Estimated by a model fitted to DFT

* Im-3m Mo(100) on Pbcn FeAl3Si2(100): ML-r2SCAN+rVV10 work of separation 4.4 J m⁻²
* delafossite PtCoO2(11-20)/tetragonal YPO4(110): ML-r2SCAN+rVV10 (remark: this method failed a lab check: work of separation) work of separation 1 J m⁻²
* trigonal HfS2(0001)/rhombohedral CaCN2(11-20): ML-r2SCAN+rVV10 work of separation 0.4 J m⁻²
* tetragonal TiAl(101)/rhombohedral NaInSe2(10-14): ML-r2SCAN+rVV10 (remark: this method failed a lab check: work of separation) work of separation 1.4 J m⁻²
* α-Al(111)/cubic C(100): ML-r2SCAN+rVV10 (remark: this method failed a lab check: work of separation) work of separation 3.2 J m⁻²
* tetragonal SrHBr(001)/trirutile ZnSb2O6(100): ML-r2SCAN+rVV10 work of separation 0.3 J m⁻²
* R-3 BaSnF6(10-10) on R-3m BaTiF6(10-10): ML-r2SCAN+rVV10 work of separation 0.9 J m⁻²
* tetragonal V3B2(100)/CdSb-type ZnAs(001): ML-r2SCAN+rVV10 (remark: this method failed a lab check: work of separation) work of separation 2.8 J m⁻²
* TiN(001) on Sr-ended SrMoO3(001) (cubic perovskite structure): ML-r2SCAN+rVV10 (remark: this method has passed no lab check, and failed one on pairs that react) work of separation 0.9 J m⁻²
* P21212 Pd7Se4(010) on P-3m1 Ag2BaS2(10-11): ML-r2SCAN+rVV10 (remark: this method failed a lab check: work of separation) work of separation 1.2 J m⁻²
* Pa-3 MgTe2(100) on Fm-3m RbI(100): ML-r2SCAN+rVV10 work of separation 0.3 J m⁻²
* tetragonal Pd4S(100)/orthorhombic Sr2Sn(001): ML-r2SCAN+rVV10 (remark: this method failed a lab check: work of separation) work of separation 2.3 J m⁻²
* orthorhombic BaAg2(011)/tetragonal CdZnTe2(100) [zincblende (110)]: ML-r2SCAN+rVV10 (remark: this method failed a lab check: work of separation) work of separation 0.8 J m⁻²
* cubic TiN(100)/tetragonal BiOF(001): ML-r2SCAN+rVV10 (remark: this method failed a lab check: work of separation) work of separation 0.9 J m⁻²
* Pm-3m MgPd(100) on I4/mcm Mo5Si3(100): ML-r2SCAN+rVV10 work of separation 3.8 J m⁻²
* Pnma CoB(210) on P63/mmc TlInS2(10-12): ML-r2SCAN+rVV10 (remark: this method failed a lab check: work of separation) work of separation 1.5 J m⁻²